1. La2CuAu3Ga4 (space group P-4m2): ML-r²SCAN R(650 nm) 58.0 %
2. AlAu$_2$Ca$_3$ (space group P4/mmm): ML-r²SCAN ε$_2$ at 1.5 eV excluding the intraband (Drude) term 7.8
3. Fe$_3$P$_2$ (space group P$\bar{4}$m2): ML-r²SCAN ε$_2$ at 2 eV excluding the intraband (Drude) term 23.0
4. CuF$_7$FeLi$_2$ (space group C2/c): ML-r2SCAN+U centroid of the phonon DOS 298 cm⁻¹
5. AgLa$_2$MnS$_6$Sc (space group Cm): ML-r2SCAN+SOC conduction band spin-splitting energy 0.0 meV
6. La$_2$O$_4$Zn (space group C2/m): ML-HSE sub-bandgap reflectance 0.100
7. La4Ni3CoO12 (space group P-1): ML-r2SCAN+U density of states at the Fermi level 0.094 per eV per atom
8. In$_6$NbWY$_4$Zn$_4$ (space group I4/mmm): ML-r²SCAN density of states at the Fermi level 0.449 per eV per atom
9. Sb$_2$Se$_3$Si (space group Cmc2$_1$): ML-r²SCAN F$_{vib}$(1000 K) -465 meV/atom
10. AuScSnS3 (space group Pnma): ML-r2SCAN shifted to the HSE06 gap refractive index along the c axis at 589 nm 4.05
11. Ag$_2$Cr$_2$S$_6$Ti (space group C2/m): ML-r²SCAN T$_{CW}$ 12 K
12. Ag$_6$Ba$_2$Pt (space group P$\bar{3}$m1): ML-r²SCAN density of states at the Fermi level with spin-orbit coupling 0.345 per eV per atom
13. In$_2$Rb (space group P6$_3$/mmc): ML-r²SCAN lowest plasmon frequency 9.0 eV
14. BFeInO$_4$ (space group Pnma), T = 300 K: ML-r²SCAN median phonon mean free path for heat conduction 42 nm
15. BaZnMo2O8 (space group I-4m2): ML-r2SCAN shifted to the HSE06 gap refractive index for 589 nm light polarised normal to the c axis 1.92
16. HfZrAs2Na2 (space group R-3m): ML-r²SCAN wavelength at the reflectance minimum 533 nm
17. InSc$_2$Te$_4$ (space group Fd$\bar{3}$m): ML-r²SCAN ε$_2$ at 0.75 eV excluding the intraband (Drude) term 5.02
18. AgAlSSe (space group Cmm2): ML-r2SCAN shifted to the HSE06 gap optical absorption edge at 10 μm⁻¹ (direct transitions only) 3.93 eV
19. Li2Cd29Sn2Se32 (space group P-4m2): ML-r²SCAN net magnetization 0.000 Bohr magnetons per atom
20. Ca$_8$MgPd$_2$ (space group Pm): ML-r²SCAN unscreened Drude plasma frequency ħω_p 2.63 eV
21. Sn3Ge3Pt2Se16 (space group Fdd2): ML-r2SCAN+rVV10 T$_D$ derived from the average phonon frequency 292 K
22. PdRhSc$_2$ (space group P4/mmm): ML-r²SCAN calculated density 7.29 g/cm3
23. AlPt$_3$Ti$_2$ (space group Cmmm): ML-r²SCAN RMS Fermi velocity 3.81 ×10⁵ m/s
24. Ba3AuSn2O9 (space group P-3m1): ML-r²SCAN atomic volume 14.3 Å³ per atom